Estimates, from a fitted model

For each compound: ML-estimated fundamental band gap [eV]; ML-estimated compression modulus [GPa]
Na0.95Li0.05SrP 1.7 41.3
Rb0.02K0.98CuZrO3 3.0 78
DyRhO3 1.8 200
KNbCuO4 2.3 73
Ti0.98Ge0.02Se2 0.07 37.6
KTi1.58Co0.42Se4 0.38 28.1
GaGd4O9Sb 4.2 123
As6C2Ge3O25 4.9 50